crystal & space group & method & predicted energy gap [eV] \\
\hline
K$_{2}$PaPuSe$_{4}$ & P2/m & ML-HSE06 & 0.0 \\
Cu2CaB2O6 & P21/c & ML-HSE06 & 3.9 \\
Os$_{2}$Si$_{3}$ & P-4c2 & ML-HSE06 & 1.4 \\
Lu$_{2}$O$_{2}$(O$_{2}$) & Fmmm & ML-HSE06 & 5.5 \\
NaHgICl$_{2}$ & P2$_{1}$/m & ML-HSE06 & 3.1 \\
KTl3Fe(C2O4)3 & C2/c & ML-HSE06 & 3.1 \\
MnCr$_{3}$Sb$_{3}$AsO$_{16}$ & C2 & ML-HSE06 & 1.7 \\
Y$_{3}$SbO$_{7}$ & Pnma & ML-HSE06 & 4.7 \\
Fe2Cu7Se2S6 & F-43m & ML-HSE06 & 0.0 \\
Rb$_{2}$LiNbO$_{4}$ & P2/c & ML-HSE06 & 5.6 \\
Cs$_{3}$La$_{3}$ZrSe$_{8}$ & R-3m & ML-HSE06 & 2.5 \\
CsCo(SO$_{4}$)$_{2}$ & P-1 & ML-HSE06 & 2.6 \\